Output of a DFT surrogate for materials that may not exist (not simulated directly):

compound & space group & functional & ε″ (interband, 5 eV) \\
\hline
LaYPd$_{4}$Ge$_{4}$ & P4/mmm, No. 123 & ML-r²SCAN & 8.05 \\
YGa$_{2}$Si$_{2}$ & P4/nmm, No. 129 & ML-r²SCAN & 7.74 \\
Ca3Pt2Ga3 & P4/mnc & ML-r²SCAN & 5.43 \\
NbPdB & Cmcm & ML-r²SCAN & 10.7 \\
V$_{6}$CZn & Pm$\bar{3}$, No. 200 & ML-r²SCAN & 9.2 \\
Ba$_{2}$Au$_{4}$AlSi$_{3}$ & P$\bar{4}$m2, No. 115 & ML-r²SCAN & 6.50 \\
Th2NiSb & P-1 & ML-r²SCAN & 10.5 \\
Cs$_{4}$AgP$_{2}$Cl$_{12}$ & R$\bar{3}$m, No. 166 & ML-r2SCAN+rVV10 & 1.28 \\
NbPtAl & Imma, No. 74 & ML-r²SCAN & 9.2 \\
YPd$_{2}$Pt$_{3}$ & P6/mmm, No. 191 & ML-r²SCAN & 5.68 \\
La$_{6}$InCu$_{3}$Ge$_{3}$ & C2, No. 5 & ML-r²SCAN & 8.02 \\
ScTa$_{3}$C$_{4}$ & I4/mmm, No. 139 & ML-r²SCAN & 11.3 \\
CaRh$_{6}$Si$_{4}$ & Cmce, No. 64 & ML-r²SCAN & 7.39 \\
Sc4PdCu3 & Pmmm & ML-r²SCAN & 9.8 \\
Ca3B2Ga3 & R32 & ML-r²SCAN & 5.41 \\
TiNb$_{6}$V & Cmmm, No. 65 & ML-r²SCAN & 15.8 \\